Estimates for ideal, clean interfaces

hexagonal NbN (10-12)/cubic ZnSe₂ (100) interface
functional: estimated r2SCAN+rVV10
remark: this method failed a lab check: work of separation
work of interfacial separation: 3.29 J/m^2

tetragonal MnPd (001)/trigonal CaMg₂Sb₂ (0001) interface
functional: estimated r2SCAN+rVV10
remark: this method failed a lab check: work of separation
work of interfacial separation: 1.71 J/m^2

A15 Nb₃Au (110)/rhombohedral BiAlO₃ (11-20) interface
functional: estimated r2SCAN+rVV10
remark: this method failed a lab check: work of separation
work of interfacial separation: 4.17 J/m^2

P63/mmc Co(10-10) on Pnma SrCaSi(001)
functional: estimated r2SCAN+rVV10
remark: this method failed a lab check: work of separation
work of interfacial separation: 2.25 J/m^2

cubic YP (100)/cubic TaIr₃ (100) interface
functional: estimated r2SCAN+rVV10
work of interfacial separation: 3.89 J/m^2

R-3m Sb(0001) on I4/mmm WSi2(101)
functional: estimated r2SCAN+rVV10
work of interfacial separation: 0.93 J/m^2

V (110) in contact with tugarinovite-type MoO₂ (100)
functional: estimated r2SCAN+rVV10
remark: this method has passed no lab check, and failed one on pairs that react
work of separation (WoS): 3.95 J/m^2

cubic CdS (110)/cubic SnF₃ (100) interface
functional: estimated r2SCAN+rVV10
work of interfacial separation: 0.55 J/m^2

tetragonal CoSn₂ (101)/WC-type MoP (0001) interface
functional: estimated r2SCAN+rVV10
work of interfacial separation: 3.54 J/m^2

cubic Nb₃Pt (110)/rhombohedral RbLuO₂ (10-14) interface
functional: estimated r2SCAN+rVV10
remark: this method failed a lab check: work of separation
work of interfacial separation: 1.57 J/m^2

tetragonal Mo₅Ge₃ (100)/fcc Rh (100) interface
functional: estimated r2SCAN+rVV10
work of interfacial separation: 3.82 J/m^2

orthorhombic TiSi (001)/hexagonal Hf (0001) interface
functional: estimated r2SCAN+rVV10
work of interfacial separation: 3.57 J/m^2

cubic NiMnSb (110)/cubic GaAs (100) interface
functional: estimated r2SCAN+rVV10
remark: this method failed a lab check: work of separation
work of interfacial separation: 1.75 J/m^2

cubic SrTl (100)/orthorhombic Nb₃B₄ (001) interface
functional: estimated r2SCAN+rVV10
work of interfacial separation: 2.45 J/m^2

hexagonal La (0001)/orthorhombic Cu₂GeTe₃ (101) interface
functional: estimated r2SCAN+rVV10
work of interfacial separation: 2.13 J/m^2

Ca (001) in contact with ζ-Fe2N-type W₂C (111)
functional: estimated r2SCAN+rVV10
remark: this method has passed no lab check, and failed one on pairs that react
work of separation (WoS): 2.4 J/m^2